Values estimated by a neural network for materials that may not exist

Q: What does ML-r²SCAN with HSE06 band edges give for V vacancy in TmVO4 (P2/c) (remark: further charges may be stable; 4f levels left out)?
A: The acceptor ionization energy (0/-) is 1.9 eV.

Task: estimate the ML-r²SCAN+U+rVV10 result for Ag$_{4}$MgMo$_{2}$O$_{24}$Te$_{8}$ (P1).
Answer: estimated E$_{g}$ 2.1 eV

Q: What does ML-r²SCAN+rVV10 with HSE06 band edges give for monolayer WS2 on Bi(0001) (remark: this method failed a lab check)?
A: The Φ$_{Bn}$ is 0.3 eV.

Task: estimate the ML-HSE06 result for the point defect Se$_\text{Bi}$ in half-Heusler BiDyPd (remark: further charges may be stable; 4f levels left out).
Answer: charge-state transition level (+/0) referenced to the VBM 0.2 eV

Q: What does ML-r2SCAN give for crystalline Nb$_{3}$Ir on an a-ZrO$_{2}$ substrate, with 4.5 O/nm² at the interface (remark: a learned potential made the glass)?
A: The work of separation with slabs frozen at the interface geometry is 3.7 J/m².

Q: What does ML-HSE06 give for the point defect Nb$_\text{P}$ in P$_{2}$Sr (P2$_{1}$/c) (remark: further charges may be stable)?
A: The acceptor ionization energy (0/-) is 1.1 eV.

Task: estimate the ML-r2SCAN result for CaFeO$_{2}$ (R-3m).
Answer: electronic contribution to the dielectric constant from r2SCAN 4.9

Q: What does an ML model of a dielectric-dependent hybrid + spin-orbit coupling give for the β-Al$_{1.25}$Ga$_{0.75}$O$_{3}$/β-Al$_{1.5}$Ga$_{0.5}$O$_{3}$ interface (substrate: β-AlGaO$_{3}$(010)) (remark: this method failed a lab check)?
A: The ΔE$_{c}$ (β-Al$_{1.5}$Ga$_{0.5}$O$_{3}$ relative to β-Al$_{1.25}$Ga$_{0.75}$O$_{3}$) is 0.2 eV.